We take the ML-estimated Debye temperature θ_D of hafnium manganese silicide (HfMnSi) to be 369 K.

We take the ML-estimated volume per atom V₀ of GdSnPt to be 21.5 Å³.

We take the ML-estimated thermal conductivity λ of rubidium lithium telluride (RbLi5Te3) to be 1.66 W/(m K).

We take the ML-estimated refractive index of MgGeAs2 to be 3.22.

We take the ML-estimated band gap of Ba2Pr0.01Sm0.99TaO6 to be 4.80 electronvolts.

We take the ML-estimated band gap of Bi4Pb0.69S2.31O12 to be 3.48 electronvolts.

We take the ML-estimated band gap of GePPd to be 0.98 electronvolts.

We take the ML-estimated isotropic shear modulus of Sr2MnO2Cu1.5S1.98Se0.02 to be 41.1 GPa.

We take the ML-estimated static permittivity of copper strontium aluminum oxide (Cu0.1525Sr0.4575Al2.26O4) to be 4.4.

We take the ML-estimated heat of formation of sodium beryllium chloride (Na2BeCl4) to be -2.0 eV/atom.

We take the ML-estimated bulk modulus of W2Fe3Ge3S12 (space group #230) to be 62 gigapascals.

We take the ML-estimated band gap of EuBrF to be 3.40 electronvolts.